Estimates, from a fitted model

# ML-estimated highest Raman-active frequency [cm⁻¹]; ML-estimated volume per atom [Å³]; ML-estimated formation enthalpy [eV/at.]; ML-estimated Debye temperature [K]; ML-estimated thermal conductivity k [W/(m K)]
HgF$_{0.04}$Br$_{0.96}$: 240, 30, -0.55, 110, 0.434
FeNi$_2$F$_6$ [Fm-3m, no. 225]: 526, 11.4, -2.37, 440, 4.61
Ga$_2$SmClO$_4$: 778, 14.4, -2.67, 400, 3.39
Ga$_{0.5}$In$_{0.5}$S: 377, 23, -0.72, 240, 1.78
WK$_2$I$_6$: 201, 39, -0.82, 100, 0.67
IrVCa$_2$O$_6$: 763, 11.3, -2.47, 450, 2.84
La3Ag4Si4: 329, 21, -0.54, 320, 9.5
ZrHgLa$_2$O$_6$: 682, 14.9, -3.13, 340, 2.00
Zn$_2$K$_6$SeS$_4$: 325, 29, -1.32, 230, 1.26
Na$_2$Pt$_{0.8}$Pd$_{0.2}$C$_2$: 1854, 18.5, -0.05, 270, 3.38
AgKS$_5$: 469, 24, -0.39, 190, 0.84
Hf$_{0.8}$Zr$_{0.2}$SiO$_4$: 1027, 10.9, -3.55, 630, 9.6
ZnGeS2: 356, 21, -0.66, 270, 3.41
AlMgNaH$_6$: 1709, 10.2, -0.19, 570, 4.11
MgBaTe$_2$ [R-3m, no. 166]: 223, 34, -1.54, 190, 1.24
Zn6Fe6Br4O13: 704, 14.7, -1.58, 320, 4.17
Tl$_2$GeF$_6$: 582, 17.1, -2.35, 160, 1.11
FeNbSr$_2$O$_6$ [P2$_1$/c, no. 14]: 803, 12.5, -2.91, 490, 3.36
TaI$_5$ [P-1, no. 2]: 216, 39, -0.47, 100, 0.71
Sn$_5$MoO$_6$: 657, 17.9, -1.47, 250, 2.75
Cs$_2$LiMnC$_6$Si$_{0.48}$N$_{5.52}$: 2205, 19.2, -0.25, 230, 1.46
Ge$_{0.16}$Sn$_{0.84}$Te: 89.0, 31, -0.30, 190, 1.28
H$_2$N$_6$: 3565, 10.9, 0.43, 270, 3.22
BNaSbOF$_5$: 1171, 14.2, -2.64, 240, 1.00
Ir$_2$NiLi: 351, 12.6, -0.15, 330, 53
NiLa$_2$BaO$_5$: 728, 15.1, -2.99, 330, 2.20
Ho2ReNiS6: 381, 18.6, -1.38, 290, 1.61
Pd$_2$RbCl$_5$: 368, 26, -1.09, 160, 1.26
In5La3Se12: 219, 27, -1.26, 210, 0.71
Ni$_{1.54}$Cd$_{0.46}$Te$_3$O$_8$: 776, 14.3, -1.19, 290, 1.61
Ba1.96Sr0.04CaOsO6: 763, 14.6, -2.55, 370, 2.62
LiS$_2$: 523, 17.8, -0.75, 380, 2.91